# Neural-network predictions for real and hypothetical materials (not simulated directly)

With ML-r2SCAN meta-GGA, we obtain for wurtzite-derived CdSnN2 (100) (from the bulk band edges) a valence band maximum below the vacuum level of 5.51 eV.
Calculations on Rb2K2RuO4 (201) (C2/m, monoclinic) (from the bulk band edges) with ML-r2SCAN meta-GGA yield a valence band maximum below the vacuum level of 1.89 eV.
Calculations on CaGe(BO3)2 (11-20) (R-3c, rhombohedral) (from the bulk band edges) with ML-HSE06 hybrid DFT yield a valence band maximum below the vacuum level of 8.96 eV.
With ML-HSE06 hybrid DFT, we obtain for Al2CoFeO6 (10-11) (R-3, rhombohedral) (from the bulk band edges) a valence band maximum below the vacuum level of 7.96 eV.
With ML-r2SCAN meta-GGA, we obtain for CeZr3O8 (010) (P-1, triclinic) (from the bulk band edges) a valence band maximum below the vacuum level of 7.02 eV.
Calculations on KB3Se5 (001) (P21212, orthorhombic) (from the bulk band edges) with ML-HSE06 hybrid DFT yield a valence band maximum below the vacuum level of 5.26 eV.
With ML-r2SCAN+rVV10, we obtain for C11H15N5O3S (001) (P21, monoclinic) (from the bulk band edges) a valence band maximum below the vacuum level of 5.60 eV.
With ML-r2SCAN+rVV10, we obtain for FrCu2IBr2 (010) (P21/m, monoclinic) (from the bulk band edges) a valence band maximum below the vacuum level of 4.72 eV.
Calculations on the (211) surface of TlTbTe4 (P4/nbm) (from the bulk band edges) with ML-HSE06 hybrid DFT (remark: 4f levels left out) yield a valence band maximum below the vacuum level of 4.65 eV.
Calculations on PtSn2O6 (10-1) (C2/c, monoclinic) (from the bulk band edges) with ML-HSE06 hybrid DFT yield a valence band maximum below the vacuum level of 8.21 eV.
With ML-r2SCAN meta-GGA, we obtain for the (210) surface of CoSbSe (P213) (from the bulk band edges) a valence band maximum below the vacuum level of 5.11 eV.
Calculations on Ca2CeO4 (001) (P4122, tetragonal) (from the bulk band edges) with ML-HSE06 hybrid DFT yield a valence band maximum below the vacuum level of 5.49 eV.
Calculations on MgTiCdIrO6 (001) (P21, monoclinic) (from the bulk band edges) with ML-HSE06 hybrid DFT yield a valence band maximum below the vacuum level of 5.40 eV.
Calculations on Ra2MgMoO6 (211) (I4/m, tetragonal) (from the bulk band edges) with ML-HSE06 hybrid DFT yield a valence band maximum below the vacuum level of 5.99 eV.
Calculations on CsCeZnS3 (021) (Cmcm, orthorhombic) (from the bulk band edges) with ML-r2SCAN+rVV10 yield a valence band maximum below the vacuum level of 3.55 eV.
Calculations on ScBePS (10-10) (P3m1, trigonal) (from the bulk band edges) with ML-r2SCAN+rVV10 yield a valence band maximum below the vacuum level of 5.19 eV.
Calculations on BaWS4 (001) (I41/a, tetragonal) (from the bulk band edges) with ML-r2SCAN+rVV10 yield a valence band maximum below the vacuum level of 6.28 eV.
With ML-HSE06 hybrid DFT, we obtain for LaSi3N5 (001) (P212121, orthorhombic) (from the bulk band edges) a valence band maximum below the vacuum level of 5.54 eV.
With ML-r2SCAN meta-GGA, we obtain for ZnHfO3 (0001) (R-3, rhombohedral) (from the bulk band edges) a valence band maximum below the vacuum level of 6.74 eV.
Calculations on CdMnS2 (130) (Cmcm, orthorhombic) (from the bulk band edges) with ML-r2SCAN+rVV10 yield a valence band maximum below the vacuum level of 5.77 eV.
With ML-r2SCAN+rVV10, we obtain for MgI2 (110) (Cmcm, orthorhombic) (from the bulk band edges) a valence band maximum below the vacuum level of 6.66 eV.
Calculations on Sr2AlRuO6 (101) (I4/mmm, tetragonal) (from the bulk band edges) with ML-HSE06 hybrid DFT yield a valence band maximum below the vacuum level of 5.39 eV.
Calculations on CsCdHfPSe2 (010) (Cmcm, orthorhombic) (from the bulk band edges) with ML-r2SCAN meta-GGA yield a valence band maximum below the vacuum level of 2.04 eV.
With ML-HSE06 hybrid DFT, we obtain for Sn3Ge5S12 (001) (P21, monoclinic) (from the bulk band edges) a valence band maximum below the vacuum level of 6.14 eV.